Machine-learning estimates, not calculations

## monoclinic HfO2, interstitial Au atom carrying total charge +1
ML-r2SCAN results
migration barrier: 2.5 eV

## 4H-SiC [P63mc], vanadium–vacancy pair moving on the carbon sublattice, 1- charge state
ML-estimated r²SCAN results
migration barrier: 4.48 eV